Formula  Method  Remark  Ideal work of separation [J/m²]
HfB12(110) (Fm-3m) on top of TaON(100) (P21/c)  ML-r2SCAN+rVV10  this method failed a lab check  2.31